# Approximate values from a learned model for known or invented materials (not calculations)

ML-r²SCAN+SOC predicts that rhombohedral Zn<sub>7</sub>Hg<sub>8</sub>PbO<sub>16</sub> [R-3] has a r2SCAN gap with the coupling of 1.2 eV.
ML-DFT (PBEsol) gives trigonal AuAsTeO<sub>6</sub> [P-31c] a magnetic moment of 0.00 μB per atom.
ML-r²SCAN+U predicts that ScCr2TcO6 [R3] has a transverse sound speed of 4.1 km/s.
ML-r2SCAN meta-GGA gives TiV5Ge2 [P-4m2] a volume of 14 Å³ per atom.
ML-r²SCAN+rVV10 predicts that monoclinic Ba<sub>3</sub>Ge<sub>2</sub>N<sub>2</sub> [P2<sub>1</sub>/m] has a vibrational free energy (50 K) of 34 meV/atom.
ML-r²SCAN with HSE06 band edges gives lithium substituting for zinc in rhombohedral ZnS [R3m] (in the growth regime where the defect forms most readily) (remark: further charges may be stable) a formation energy with Fermi level at valence band top (charge -1) of 1.5 eV.
ML-r²SCAN+rVV10 shifted to the HSE06 gap gives rhombohedral LiPbZnTaO<sub>6</sub> [R3] a birefringence at long wavelengths of 0.08.
ML-r2SCAN meta-GGA predicts that CdSc2O4 [R-3c] has a minimum lattice thermal conductivity of 1.4 W/(m K).
ML-r²SCAN shifted to the HSE06 gap predicts that cubic LiBa<sub>2</sub>ReO<sub>6</sub> [Fm-3m] has an onset of direct absorption at 1 per μm of 3.6 eV.
ML-r2SCAN meta-GGA gives Ca2Zr3RuMg2 [P4/mmm] a size of the spin polarisation at Fermi level of 2 %.
ML-r2SCAN meta-GGA gives tetragonal TaGeAs [P4/nmm] a Young's modulus of 233 GPa.
ML-r2SCAN meta-GGA predicts that tetragonal Ti<sub>2</sub>MoSi<sub>2</sub> [P4/mbm] has a longitudinal sound speed of 7.8 km/s.